Neural-network predictions for real and hypothetical materials (not calculations).

CuInSnSe4 (I-4), H interstitial defect
functional: an ML model of the study of a defect (r2SCAN, against HSE06's band edges)
remark: further charges may be stable
ΔHf of the defect at EF = E_VBM + Eg/2 in its most favorable growth limit: 1.22 eV

Li4CaTh2MgF16 (P1)
functional: ML-HSE06
estimated band gap Eg: 9.27 eV

InSb0.4375P0.5625–In0.25Al0.75As0.1875Sb0.8125 heterointerface, coherently strained to (001)-oriented In0.75Ga0.25As
functional: ML-HSE06 + SOC
remark: this method failed a lab check
valence band offset of InP0.5625Sb0.4375 with respect to In0.25Al0.75As0.1875Sb0.8125: -0.05 eV

amorphous silicon bismuth aluminum oxide (Bi/(Si+Bi+Al) = 0.4, Al/(Si+Bi+Al) = 0.15)
functional: ML-r²SCAN
remark: a learned potential made the glass
ε(0): 11.4

body-centered cubic aluminum, dilute-limit As incorporation
functional: ML-r²SCAN
solution energy referenced to the solute's elemental chemical potential: 0.77 eV

La3Al4Rh3 (Pnn2)
functional: ML-r²SCAN
modulus of rigidity: 28.9 GPa

(102)-oriented Sb2TeSe2 surface (P2_1/c)
functional: ML-r²SCAN
surface energy γ: 0.14 J/m^2

film of AuSn (0001) on MgSiN2 (100), fit 2
functional: ML-r2SCAN+rVV10
remark: this method failed a lab check
interface separation energy: 1.49 J/m^2